# Machine-learning estimates for real and hypothetical materials

- KV5S8 (Cm), calculated at 300 K: ML-r2SCAN meta-GGA lattice thermal conductivity κ_pure of isotopically pure material 4 W m⁻¹ K⁻¹
- C3H12GaP (P1), at 300 K: ML-r2SCAN meta-GGA lattice thermal conductivity κ_pure of isotopically pure material 1.2 W m⁻¹ K⁻¹
- AuInGeTe4 (I-4): ML-r2SCAN+rVV10 r2SCAN-BTE orientationally averaged lattice thermal conductivity at 300 K in the isotopically pure limit 1.1 W m⁻¹ K⁻¹
- Ca4SbPS (P-1), calculated at 300 K: ML-r2SCAN meta-GGA lattice thermal conductivity κ_pure of isotopically pure material 1.7 W m⁻¹ K⁻¹
- Sc2AlIrSe6 (P21/c), calculated at 300 K: ML-r2SCAN meta-GGA lattice thermal conductivity κ_pure of isotopically pure material 2.7 W m⁻¹ K⁻¹
- Y2Hf2O5S2 (I4/mmm), calculated at 300 K: ML-r2SCAN meta-GGA lattice thermal conductivity κ_pure of isotopically pure material 8 W m⁻¹ K⁻¹
- C17H16BrNO (P21), calculated at 300 K: ML-r2SCAN meta-GGA lattice thermal conductivity κ_pure of isotopically pure material 1.2 W m⁻¹ K⁻¹
- CaPbSn2F8 (Cmmm), calculated at 300 K: ML-r2SCAN+U lattice thermal conductivity κ_pure of isotopically pure material 1.2 W m⁻¹ K⁻¹
- Rb2ZrAs2 (Ibam), temperature: 300: ML-r2SCAN meta-GGA r2SCAN-BTE orientationally averaged lattice thermal conductivity at 300 K in the isotopically pure limit 0.9 W m⁻¹ K⁻¹
- Ba3Co2MoO9 (P63/mmc), calculated at 300 K: ML-r2SCAN+U lattice thermal conductivity κ_pure of isotopically pure material 5 W m⁻¹ K⁻¹
- GaRh3O6 (R3), calculated at 300 K: ML-r2SCAN meta-GGA lattice thermal conductivity κ_pure of isotopically pure material 30 W m⁻¹ K⁻¹
- Cu2CdO4 (I41/a), calculated at 300 K: ML-r2SCAN meta-GGA lattice thermal conductivity κ_pure of isotopically pure material 9 W m⁻¹ K⁻¹
- AlZn2B2PS5 (Cm), temperature: 300: ML-r2SCAN+rVV10 r2SCAN-BTE orientationally averaged lattice thermal conductivity at 300 K in the isotopically pure limit 18 W m⁻¹ K⁻¹
- Bi2ZnTe4 (R-3m): ML-r2SCAN+rVV10 r2SCAN-BTE orientationally averaged lattice thermal conductivity at 300 K in the isotopically pure limit 0.9 W m⁻¹ K⁻¹
- Ti2Ir2BiAs (Pm), temperature: 300: ML-r2SCAN meta-GGA r2SCAN-BTE orientationally averaged lattice thermal conductivity at 300 K in the isotopically pure limit 12 W m⁻¹ K⁻¹
- Ga4SiSb2Se (I-42m): ML-r2SCAN+rVV10 r2SCAN-BTE orientationally averaged lattice thermal conductivity at 300 K in the isotopically pure limit 10 W m⁻¹ K⁻¹